Estimates, from a fitted model

# ML-estimated incompressibility [GPa]; ML-estimated enthalpy of formation ΔH_f [eV/atom]
Sb2TeI (space group C2/m) = 30.5 -0.16
SrFeSi (strontium iron silicide) = 45.6 -0.36
Y6Mg3SeO15 = 143 -3.34
EuPd2O2 (europium palladium oxide) (space group No. 139) = 131 -1.59
MoI4 (molybdenum iodide) = 14.9 -0.28
O3Pd2 (space group No. 166) = 184 -0.46
NaLi7Si2O8 = 76 -2.64
Ge10H7Fe3O = 68 -0.08
Mn0.8Ni0.2Fe2B2 (manganese nickel iron boride) = 214 -0.32
B4Pt5 = 222 -0.18
LaSc2CrS6 (lanthanum scandium chromium sulfide) = 79 -1.92
LiBiSO = 57 -1.23
SnBMo = 167 -0.23
Dy2BaAl2O7 = 162 -3.66
TaAgGd2O6 (tantalum silver gadolinium oxide) = 138 -3.05
ZnCl2O6 = 20.9 -0.42